Estimates from a network trained on simulations for real and hypothetical materials.

Formula	Space group	Method	Result
monoclinic Li2Mg3PaSe6	#12	ML-r2SCAN and r2SCAN+rVV10	high-frequency relative permittivity 5.85
monoclinic Li3LuCl6	#5	ML-HSE06	high-frequency relative permittivity 2.84
Cs2Hf4O9	I-42d	ML-r2SCAN	high-frequency relative permittivity 3.45
VNiBr2O2	Pmmn	ML-HSE06	high-frequency relative permittivity 4.58
triclinic Y3Mg2Cr6BrO15	#2	ML-HSE06	high-frequency relative permittivity 4.21
orthorhombic Sr2Ru2O7	#46	ML-r2SCAN	high-frequency relative permittivity 9.0
orthorhombic BaSrLaBiO6	#16	ML-r2SCAN	high-frequency relative permittivity 4.30
tetragonal La2MgO2S2	#115	ML-r2SCAN	high-frequency relative permittivity 4.82
orthorhombic TlEuBr3	#62	ML-r2SCAN and r2SCAN+rVV10	high-frequency relative permittivity 3.93
KZn4(PO4)3	Pccn	ML-r2SCAN	high-frequency relative permittivity 2.63
rhombohedral Na2IF	#160	ML-HSE06	high-frequency relative permittivity 2.65
triclinic Ba2Te4O11	#2	ML-HSE06	high-frequency relative permittivity 3.84
orthorhombic Ag3SbF8	#21	ML-r2SCAN	r2SCAN electronic dielectric constant 2.55
hexagonal SrSn3Te4	#194	ML-HSE06	high-frequency relative permittivity 18.9
monoclinic Al6SnTe10	#5	ML-r2SCAN	r2SCAN electronic dielectric constant 7.58
rhombohedral MnTiO3	#148	ML-HSE06, on the structure from r2SCAN+U	electronic contribution to the relative permittivity at the HSE06 level 5.02
monoclinic BeZnO2	#12	ML-r2SCAN	r2SCAN electronic dielectric constant 3.40
triclinic HoWO4Cl	#2	ML-HSE06	high-frequency relative permittivity 3.27
monoclinic Sr2LaRuO6	#14	ML-HSE06	high-frequency relative permittivity 4.74
rhombohedral RbTl2AlF6	#166	ML-HSE06, on the structure from r2SCAN	electronic contribution to the relative permittivity at the HSE06 level 2.62
hexagonal Zr2Ta6O19	#193	ML-r2SCAN	high-frequency relative permittivity 4.74
CsIrTe2	R-3m	ML-r2SCAN and r2SCAN+rVV10	high-frequency relative permittivity 10.4
monoclinic CaAl2Si2O8	#6	ML-r2SCAN	high-frequency relative permittivity 2.45
triclinic ZrW8O26	#2	ML-r2SCAN	high-frequency relative permittivity 5.45
monoclinic TaVFe2Sb2	#6	ML-HSE06	high-frequency relative permittivity 20.8
tetragonal In3Mo2S7	#88	ML-r2SCAN	r2SCAN electronic dielectric constant 9.0
monoclinic SbVO5	#14	ML-r2SCAN+U	high-frequency relative permittivity 4.23
cubic Zn9Hg2Te7S4	#216	ML-r2SCANh	high-frequency relative permittivity 7.29
Li8V2O9	P-1	ML-r2SCAN	high-frequency relative permittivity 3.01
orthorhombic HfZrPd2O8	#37	ML-HSE06	high-frequency relative permittivity 6.58
fergusonite-type NdTaO4	-	ML-HSE06	high-frequency relative permittivity 4.07
orthorhombic B2S3	#63	ML-HSE06	high-frequency relative permittivity 4.44